interface of InAs1−xPx (x = 0.4375) with InP1−xSbx (x = 0.5625) on GaAs(110) by ML-HSE06 with spin–orbit coupling (remark: this method failed a lab check) => electron barrier from the first layer into the second 0.0 eV
AlAs0.1875Sb0.8125/Al0.625Ga0.375Sb on AlAs0.25Sb0.75(001) by ML-HSE06 with spin–orbit coupling (remark: this method failed a lab check) => electron barrier from the first layer into the second 0.1 eV
interface of InAs1−xPx (x = 0.9375) with ZnxMg1−xSe (x = 0.875) on GaAs(001) by ML-HSE06 with spin–orbit coupling (remark: this method failed a lab check) => electron barrier from the first layer into the second 0.4 eV
interface of In0.1875Al0.8125As0.625P0.375 with InAs1−xSbx (x = 0.3125) on AlAs(001) by ML-HSE06 with spin–orbit coupling (remark: this method failed a lab check) => electron barrier from the first layer into the second -0.6 eV
In0.0625Ga0.9375As0.75P0.25/Zn0.25Mg0.75S on Ge(110) by ML-HSE06 with spin–orbit coupling (remark: this method failed a lab check) => electron barrier from the first layer into the second 0.3 eV
interface of InAs1−xSbx (x = 0.6875) with Zn0.75Mg0.25S0.375Se0.625 on Zn0.875Cd0.125Se(001) by ML-HSE06 with spin–orbit coupling (remark: this method failed a lab check) => electron barrier from the first layer into the second 0.6 eV
interface of InxGa1−xP (x = 0.25) with AlAs1−xPx (x = 0.125) on GaAs(001) by ML-HSE06 with spin–orbit coupling (remark: this method failed a lab check) => electron barrier from the first layer into the second -0.2 eV
interface of InxAl1−xAs (x = 0.5) with AlAs1−xPx (x = 0.25) on In0.375Al0.625As(001) by ML-HSE06 with spin–orbit coupling (remark: this method failed a lab check) => electron barrier from the first layer into the second -0.1 eV
interface of HgxMg1−xS (x = 0.1875) with Al0.75Ga0.25As0.0625P0.9375 on AlP(001) by ML-HSE06 with spin–orbit coupling (remark: this method failed a lab check) => electron barrier from the first layer into the second 0.2 eV
interface of Ge with MgSe on InP(001) by ML-HSE06 with spin–orbit coupling (remark: this method failed a lab check) => electron barrier from the first layer into the second 0.8 eV
interface of InAs with In0.125Al0.6875Ga0.1875As0.625Sb0.375 on InP(001) by ML-HSE06 with spin–orbit coupling (remark: this method failed a lab check) => electron barrier from the first layer into the second 1.2 eV
interface of GaAs1−xSbx (x = 0.25) with InP1−xSbx (x = 0.75) on GaAs0.375Sb0.625(001) by ML-HSE06 with spin–orbit coupling (remark: this method failed a lab check) => electron barrier from the first layer into the second 0.1 eV
interface of AlxIn1−xN (x = 0.8125) with In0.0625Al0.25Ga0.6875N on GaN(0001) by ML-HSE06 with spin–orbit coupling (remark: this method failed a lab check) => electron barrier from the first layer into the second -0.3 eV
interface of GaAs1−xSbx (x = 0.4375) with Hg0.5625Zn0.4375S0.375Te0.625 on In0.375Al0.625As(001) by ML-HSE06 with spin–orbit coupling (remark: this method failed a lab check) => electron barrier from the first layer into the second -0.5 eV
In0.5625Al0.4375As0.375Sb0.625/MgTe on ZnTe(001) by ML-HSE06 with spin–orbit coupling (remark: this method failed a lab check) => electron barrier from the first layer into the second 0.9 eV
interface of In0.3125Al0.6875As0.3125P0.6875 with InxAl1−xP (x = 0.25) on GaAs(110) by ML-HSE06 with spin–orbit coupling (remark: this method failed a lab check) => electron barrier from the first layer into the second -0.1 eV